crystal; space group; functional; bulk modulus [GPa]
Sr2PGeN; P2_1/m; ML-r2SCAN meta-GGA; 51.0
Sc5MgIn6; I-42m; ML-r2SCAN meta-GGA; 67